A fitted model's guesses (not simulated directly).

ML-HSE run on TiAs2O7 (space group C2/c), Nb on Ti's site (remark: further charges may be stable) finished: transition level ε(+1/0) measured from the VBM = 3.8 eV
ML-QSGW run on tetragonal BaBeTe2 (space group I-42d, no. 122) finished: predicted energy gap = 2.8 eV
ML-r2SCAN+U run on orthorhombic NaCrF4 (space group Pna21, no. 33) finished: effective mass of a hole (m*h) = 19 m0
ML-r²SCAN run on tetragonal V5Co2Ir (110) surface (space group I4/mcm, no. 140) finished: E_vac − EF = 4.2 eV
ML-r2SCAN+rVV10 with HSE06 band edges run on RuO2(100)/CuCl(110) contact (remark: this method failed a lab check) finished: ΦBn = 1.5 eV
ML-HSE run on tetragonal V2WO6 (space group P42/mnm, no. 136) finished: predicted energy gap = 1.8 eV
ML-HSE run on rhombohedral Ag2PbCr2O8 (01-12) surface (space group R-3m, no. 166), from the bulk band edges finished: ionization potential (IP) = 7.5 eV
ML-GW (G0W0@r2SCAN) run on Sr2NiGe2O7 (space group P-421m) finished: predicted energy gap = 4.3 eV